Values estimated by a neural network for possibly hypothetical materials (not simulated directly):

crystal; symmetry; case; method; remark; result
CdxMg1−xTe (x = 0.375)–HgxMg1−xTe (x = 0.4375) heterointerface grown on InSb(110); -; -; ML-HSE06+SOC; this method failed a lab check; VBM of Cd0.375Mg0.625Te relative to Hg0.4375Mg0.5625Te -0.3 eV
Sr5Ge2; C2/c; -; ML-r2SCAN; -; Drude plasma energy ħΩ_p 0.7 eV
Fe(110)/ML PtS2 junction; -; -; ML-r2SCAN+rVV10; -; unrelaxed work of separation W_sep 2.0 J/m^2
tetragonal CdMgP4Si2; I-4; point defect Li_{Cd}; ML-r2SCAN with HSE06 band edges; further charges may be stable; (0/-1) defect level above the top of the valence band 0.2 eV
monoclinic GeIr2Si; P21/c; -; ML-r2SCAN; -; predicted energy gap 0.0 eV
Hf2Ge; I4/mcm; -; ML-r2SCAN; -; Drude plasma energy ħΩ_p 3.8 eV
amorphous Sb55Zn45 oxide; -; -; ML-r2SCAN+rVV10; a learned potential made the glass; modulus of elasticity 94 GPa
Bi2PdS2; I4/mmm; -; ML-r2SCAN; -; heat of formation -0.3 eV/atom